BiRh2Ca2 (space group Immm, #71), (001) surface
functional: ML-r²SCAN
E_vac − EF: 1.99 eV

Zr2TmC2 (space group C2/c, #15), (10-1) surface
functional: ML-r2SCAN+rVV10
E_vac − EF: 3.25 eV

Zr4LaN6 (space group Cmcm, #63), (110) surface
functional: ML-r²SCAN
E_vac − EF: 2.61 eV

IrFeSc2 (space group Fm-3m, #225), (110) surface
functional: ML-r²SCAN
E_vac − EF: 3.90 eV

Ag2Al2N (space group P-3m1, #164), (0001) surface
functional: ML-r2SCAN+rVV10
E_vac − EF: 4.39 eV

PtCo2Zr5 (space group I4/mcm, #140), (110) surface
functional: ML-r²SCAN
E_vac − EF: 3.58 eV

ordered Ba0.5Ca0.5Al2 (space group P-3m1, #164), (20-21) surface
functional: ML-r²SCAN
E_vac − EF: 2.78 eV

Co4Cr8Nb5O10 (space group R-3m, #166), (10-14) surface
functional: ML-r²SCAN
E_vac − EF: 3.76 eV